All values below are estimates from a machine-learned model of what the named method would give, not calculations or measurements. Some random noise has been added.

In the surrogate DFT-HSE06 description of a vacancy decorated with one C on adjacent substitutional sites in Ge with Ni at an interstitial site attached, the attachment energy (one extra neutral interstitial joining a neutral cluster, positive if bound) is about 3.3 eV.
Result for substitutional Nb complexed with Hf in an interstitial position (Nb_Si–Hf_i) in diamond cubic silicon, surrogate DFT-HSE06 level, binding energy (positive if they attract) (between neutral defects): about 1.9 eV.
Checked the surrogate r2SCAN+rVV10 relaxed work of separation (cost per unit area of detaching the film, with the impurity on the more favourable face) for the Al3Sc(111)/B-ended aluminium diboride-type VB2(0001) boundary decorated with B at 0.38 monolayer coverage (remark: this method has passed no lab check, and failed one on pairs that react) and got about 2.49 J m-2.
At the surrogate DFT-HSE06 level, the binding energy (positive if they attract) (between neutral defects) for $\mathrm{Se_{S}}$–$\mathrm{F_{S}}$ in 2H-molybdenum disulfide is 0.2 eV.
System: rock salt-type LiF(001) coated with In(101), with Cl at a coverage of 0.17 ML at the boundary (remark: this method failed a lab check: a work of adhesion's change between two substrates); functional: surrogate r2SCAN+rVV10; work of adhesion (energy per area to part the interface into relaxed surfaces, leaving the impurity where the energy is lower): 0.4 J m-2.
Applied to As on Ge's site next to Ta on Ge's site in zinc-blende SiGe (F-43m, an ordered alloy), surrogate DFT-HSE06 gives the binding energy (positive = bound) for neutral defects as 0.40 eV.
